# Values estimated by a neural network for possibly hypothetical materials

ML-HSE06 run on RbHf4Cl11 in P1, no. 1 finished: predicted band-gap energy = 1.40 eV